ML estimates (not first-principles results).

[ML-DFT-r2SCAN] orthorhombic NiLa3Ge2 (No. 62), neutral vacant germanium site, Ge-rich growth conditions: formation enthalpy = 2.80 eV
[ML-r²SCAN+rVV10] In2Se (Cmcm), neutral In vacancy, In-rich: formation enthalpy = 0.45 eV
[ML-DFT-r2SCAN] monoclinic TaZr5C6 (No. 12), neutral vacant carbon site, C-rich growth conditions: formation enthalpy = 1.05 eV
[ML-DFT-r2SCAN] rhombohedral SnFeLa2O6 (No. 148), neutral vacant tin site, Sn-rich growth conditions: formation enthalpy = 2.23 eV
[ML-DFT-r2SCAN] orthorhombic IrMn (No. 51), neutral vacant manganese site, Mn-rich growth conditions: formation enthalpy = 2.62 eV
[ML-DFT-r2SCAN] rhombohedral Ir6W4O19 (No. 146), neutral vacant tungsten site, W-rich growth conditions: formation enthalpy = 3.71 eV
[ML-DFT-r2SCAN] trigonal Ga5ZnNi6 (No. 164), neutral vacant gallium site, Ga-rich growth conditions: formation enthalpy = 0.94 eV
[ML-DFT-r2SCAN] monoclinic BeCaB4O8 (No. 4), neutral vacant boron site, B-rich growth conditions: formation enthalpy = 9.73 eV
[ML-DFT-r2SCAN] rhombohedral BiHgAu3Ca (No. 160), neutral vacant bismuth site, Bi-rich growth conditions: formation enthalpy = 0.83 eV
[ML-DFT-r2SCAN] cubic CrN (No. 225), neutral vacant chromium site, Cr-rich growth conditions: formation enthalpy = 3.74 eV
[ML-DFT-r2SCAN] hexagonal YTa2C (No. 194), neutral vacant tantalum site, Ta-rich growth conditions: formation enthalpy = 3.46 eV
[ML-DFT-r2SCAN] Cu16NbP15N32 (I-4), neutral Cu vacancy, Cu-rich: formation enthalpy = -0.19 eV
[ML-r²SCAN+rVV10] rhombohedral AlSr8Se4S3 (No. 166), neutral vacant strontium site, Sr-rich growth conditions: formation enthalpy = 2.43 eV
[ML-DFT-r2SCAN] monoclinic TaBiO4 (No. 15), neutral vacant oxygen site, O-rich growth conditions: formation enthalpy = 4.52 eV
[ML-r²SCAN+U] monoclinic Ru3Co2O8 (No. 12), neutral vacant oxygen site, O-rich growth conditions: formation enthalpy = 3.35 eV
[ML-DFT-r2SCAN] SrMgGe (Pnma), neutral Ge vacancy, Ge-rich: formation enthalpy = 3.01 eV
[ML-DFT-r2SCAN] monoclinic Co3Fe2 (No. 12), neutral vacant iron site, Fe-rich growth conditions: formation enthalpy = 2.05 eV
[ML-DFT-r2SCAN] orthorhombic RhYGe2 (No. 71), neutral vacant yttrium site, Y-rich growth conditions: formation enthalpy = 4.03 eV
[ML-DFT-r2SCAN] rhombohedral Ag2Ti5C3 (No. 166), neutral vacant titanium site, Ti-rich growth conditions: formation enthalpy = 4.10 eV
[ML-DFT-r2SCAN] rhombohedral BiAgO2 (No. 166), neutral vacant silver site, Ag-rich growth conditions: formation enthalpy = 0.94 eV
[ML-r²SCAN+rVV10] tetragonal Bi2AuSm (No. 129), neutral vacant bismuth site, Bi-rich growth conditions: formation enthalpy = 0.65 eV
[ML-DFT-r2SCAN] Pd6Sc2Ga (Fm-3m), neutral Sc vacancy, Sc-rich: formation enthalpy = 3.19 eV
[ML-DFT-r2SCAN] CuNb13O33 (C2/m), neutral O vacancy, O-rich: formation enthalpy = 4.07 eV
[ML-DFT-r2SCAN] orthorhombic PtGe (No. 62), neutral vacant platinum site, Pt-rich growth conditions: formation enthalpy = 1.27 eV